Surrogate-model predictions

Crystal & Symmetry & Case & Method & Migration barrier [eV] \\
\hline
ZrO2 & P21/c & Ti migration by the interstitial mechanism, monoclinic, charge +3 & ML-predicted r2SCAN & 2.4 \\